Within ML-r2SCAN+rVV10 with HSE06 band edges, the TiAl (101)/K2SnCl6 (100) interface (remark: this method failed a lab check) is found to have an n-SBH of 0.32 eV.